| Formula | Symmetry | System | Method | κ_lat without phonon-isotope scattering [W/m-K] |
|---|---|---|---|---|
| CuGeB6O12 | Cm, No. 8 | at 300 K | ML-r²SCAN | 6.6 |
| BaLa2(Se3O8)(SeO3)2 | C2/c | at 300 K | ML-r²SCAN | 0.98 |